Surrogate-model predictions

compound, functional, remark, work of separation [J/m²]
tetragonal V₅Si₃(110) deposited on trigonal SiO₂(10-11), ML-r²SCAN+rVV10, this method failed a lab check: work of separation, 3.29
tetragonal Sr₃Ti₂O₇(001) deposited on rhombohedral CuFeO₂(01-12), ML-r²SCAN+rVV10, -, 0.87
hexagonal WN(0001) deposited on orthorhombic SiSe₂(110), ML-r²SCAN+rVV10, this method failed a lab check: work of separation, 1.03
rhombohedral SmSI(0001) deposited on tetragonal Na₂HgO₂(001), ML-r²SCAN+rVV10, -, 0.23
Fd-3m LiGa(111) on P-3m1 BaMg2P2(0001), ML-r²SCAN+rVV10, this method failed a lab check: work of separation, 1.3
Fm-3m MgS(100) on P4/mmm TlAlF4(001), ML-r²SCAN+rVV10, -, 0.27
cubic LaCd(110) deposited on hexagonal AuSn(10-11), ML-r²SCAN+rVV10, -, 2.21
hexagonal TaSi₂(10-10) deposited on tetragonal CuGaS₂(110), ML-r²SCAN+rVV10, this method failed a lab check: work of separation, 1.67
tetragonal VNi₃(112) deposited on orthorhombic PtF₄(100), ML-r²SCAN+rVV10, this method failed a lab check: work of separation, 2.92
I4/mmm Ca4Sb2O(001) on P4/nmm LiOH(001), ML-r²SCAN+rVV10, -, 0.48
C15 YRh₂(110) deposited on cubic Cs₂PtCl₆(100), ML-r²SCAN+rVV10, this method failed a lab check: work of separation, 0.62
Ta(110) on Y-ended YB2(0001) (aluminium diboride structure), ML-r²SCAN+rVV10, "this method has passed no lab check, and failed one on pairs that react", 2.85